ML estimates for real and hypothetical materials (not first-principles results):

Compound & Symmetry & Theory & Remark & Result \\
\hline
P$\bar{3}$m1 BaMg$_{2}$Sb$_{2}$(0001)/Fm$\bar{3}$m Co$_{2}$FeAl(100) & - & ML-r²SCAN+rVV10 & this method failed a lab check & work of separation 2.28 J/m2 \\
tetragonal Pd$_{13}$Sn$_{2}$Zn$_{8}$HfCa$_{4}$ & P$\bar{4}$m2, tetragonal & ML-DFT (r2SCAN) & - & formation enthalpy -0.63 eV atom⁻¹ \\
trigonal PbLi$_{2}$SiO$_{4}$ & P3$_{1}$21, trigonal & ML-r²SCANh & - & high-frequency dielectric constant 3.54 \\
Mg7NiIr2O12 & R32 & ML-hybrid DFT (HSE06) & - & estimated E$_{g}$ 1.20 eV \\
hexagonal Sr$_{5}$As$_{3}$O$_{12}$F & P6$_{3}$/m, hexagonal & ML-r²SCAN+rVV10 & - & G 36.6 GPa \\
PbHf$_{x}$Ti$_{1-x}$O$_{3}$ (x = 0.25)/Ba$_{0.5}$Pb$_{0.5}$Zr$_{0.75}$Ge$_{0.25}$O$_{3}$ on LaAlO$_{3}$(001) & - & an ML model of a dielectric-dependent hybrid + spin-orbit coupling & this method failed a lab check & CBO (Ba$_{0.5}$Pb$_{0.5}$Zr$_{0.75}$Ge$_{0.25}$O$_{3}$ − PbHf$_{0.25}$Ti$_{0.75}$O$_{3}$) 1.31 eV \\
Fe(110)/diamond-type C(001) interface & - & ML-r²SCAN+rVV10 with HSE06 band edges & - & Schottky barrier to the conduction band 4.18 eV \\
(0001) trigonal Ga$_{2}$Pd$_{2}$YBa surface & P$\bar{3}$m1, trigonal & ML-DFT (r2SCAN) & - & surface energy σ 0.80 J/m2 \\